According to ML-DFT-HSE06, LaGd35Mo6O72 [P1] has a predicted electronic band gap of 3.5 eV.
At the ML-DFT-HSE06 level, CdHgGa3As3S2 [Cm] shows a predicted electronic band gap of 1.1 eV.
At the ML-DFT-HSE06 level, ordered MgTe0.5Se0.5 [P-6m2] shows a predicted electronic band gap of 1.7 eV.
According to ML-DFT-HSE06, PtLi2BaF6 [C2/m] has a predicted electronic band gap of 4.0 eV.
At the ML-DFT-HSE06 level, Co6ScP4 [P-6m2] shows a predicted electronic band gap of 0.0 eV.
At the ML-DFT-HSE06 level, Cd5CsGeCl13 [P-3] shows a predicted electronic band gap of 3.7 eV.
According to ML-DFT-HSE06, Ru4CuO10 [P1] has a predicted electronic band gap of 0.3 eV.
At the ML-DFT-HSE06 level, Ga20Ag3NaS32 [I-42m] shows a predicted electronic band gap of 2.3 eV.
According to ML-DFT-HSE06, Sn3As2Se6 [P-3] has a predicted electronic band gap of 0.3 eV.
According to ML-DFT-HSE06, Ca2P [I4/mmm] has a predicted electronic band gap of 0.0 eV.
At the ML-DFT-HSE06 level, C11H14BCoF4 [Cc] shows a predicted electronic band gap of 4.0 eV.
At the ML-DFT-HSE06 level, La4GaSi7Rh8 [Pmmm] shows a predicted electronic band gap of 0.0 eV.